Formula	Space group	Theory	Remark	Result
Y9InPd3O2	P4/mmm	ML-PBEsol	-	K_0 85 GPa
tetragonal Ru₅In₄Fe(111) surface	No. 123	ML-r2SCAN	-	work function 4.48 eV
hexagonal ZnZr₂	No. 194	ML-PBEsol	-	electrical resistivity at 300 K 86 μΩ cm
HfGa3 on GaAs(110)	-	ML-r²SCAN with HSE06 band edges	this method failed a lab check	barrier height Φ_Bn 0.60 eV